formula	symmetry	functional	remark	highest Γ-point phonon frequency [cm⁻¹]
rhombohedral calcium manganese fluoride (CaMnF6)	R-3	ML-r²SCAN+U	without LO-TO splitting	645
Cs4SrY4Bi2Te6	P1	ML-r²SCAN	without LO-TO splitting	172
double perovskite Ba2SbScO6	-	ML-r²SCANh	without LO-TO splitting	754
Pb4O5	I4/m	ML-r²SCAN+U	without LO-TO splitting	488
tetragonal sodium praseodymium oxide (NaPrO2)	I-42d	ML-r²SCAN	without LO-TO splitting	475
monoclinic Zr4ON4	C2/m	ML-r²SCAN	without LO-TO splitting	643
trigonal CaSiTeO6	P-31c	ML-r²SCAN	without LO-TO splitting	802
monoclinic P2(SO4)3	C2/c	ML-HSE	without LO-TO splitting	1478
triclinic Mg4Al12SiSn3N20	P-1	ML-r²SCAN	without LO-TO splitting	858
tetragonal Sr2MgTeO6	I4/m	ML-r²SCAN+U	without LO-TO splitting	771
monoclinic aluminum vanadium oxide (Al2V2O7)	C2/c	ML-r²SCAN+U	without LO-TO splitting	950
rhombohedral sodium lithium bismuth bromide (Na2LiBiBr6)	R3	ML-r²SCAN+rVV10	without LO-TO splitting	236
Fe2MoO6	Pbcn	ML-r²SCAN+U	without LO-TO splitting	833
orthorhombic Ag2MgSnSe2S2	Fmm2	ML-r²SCAN+rVV10	without LO-TO splitting	346
orthorhombic strontium niobium copper phosphide (Sr3NbCuP16)	Pnma	ML-r²SCAN	without LO-TO splitting	489
Cu3Zn(P2O7)2	P21/c	ML-r²SCAN	without LO-TO splitting	1220
monoclinic C8H10Cl2CoN4O2	C2/c	ML-r²SCAN+rVV10	without LO-TO splitting	3520
hexagonal K18Ba2La2Si2O19	P63	ML-r²SCAN	without LO-TO splitting	797
triclinic potassium rubidium mercury hydride (K3Rb6Hg4H17)	P1	ML-r²SCAN	without LO-TO splitting	1783
monoclinic titanium vanadium oxide (TiV3O8)	Cc	ML-r²SCAN+U+rVV10	without LO-TO splitting	897
BaAuSnI	Pmc21	ML-HSEsol	without LO-TO splitting	161
orthorhombic intermetallic V3In4Rh2Au2	Pnnm	ML-r²SCAN	without LO-TO splitting	255
orthorhombic SrTeO3F2	Ama2	ML-HSE	without LO-TO splitting	835
rhombohedral iron rhenium oxide (Fe6ReO12)	R-3	ML-r²SCAN	without LO-TO splitting	793